ML-r2SCAN gives amorphous Y48Ta45Lu7 oxide (remark: a learned potential made the glass) a static dielectric constant of 19.0. ML-r2SCAN gives non-crystalline Ca$_{0.67}$La$_{0.33}$O$_{1.165}$ (remark: a learned potential made the glass) a static dielectric constant of 17.9.